crystal	symmetry	method	reflectance (λ = 550 nm) [%]
Cu2Ga10Pt6Ru2Tm3	P-6m2	ML-r2SCAN	52.3
B2BaC2	P4/mbm	ML-r2SCAN	23.8
BCa7Ir7La7Mo2	Cm	ML-r2SCAN	47.1
Zn-In-Al compound Zn5In4Al	Pmmn	ML-r2SCAN	86.7
NSbZr3	Pm-3m	ML-r2SCAN	48.5
Al2PPd5	I4/mmm	ML-r2SCAN	53.3
NiPdPtAl	F-43m	ML-r2SCAN	56.6
Ni-W-Mo compound NiWMo	Fmm2	ML-r2SCAN	58.9
Th3Ag2Se3	Cmcm	ML-r2SCAN	36.4
Ca-Cu-Zr compound Ca3CuZr3	C2/m	ML-r2SCAN	55.9
Sc-Ta-Pd compound ScTaPd4	C2/m	ML-r2SCAN	44.7
potassium calcium sulfide K2Ca5S2	P-3m1	ML-r2SCAN+rVV10	43.7
tantalum titanium iridium nitride Ta6Ti2IrN	Pm-3m	ML-r2SCAN	57.6
La-Ba-Ni compound LaBa2Ni9	Pm-3m	ML-r2SCAN	53.7
Sc-Au-Al compound Sc3AuAl3	P6_3mc	ML-r2SCAN	51.9
Ru-Pt-Zn compound RuPtZn6	Fm-3m	ML-r2SCAN	48.6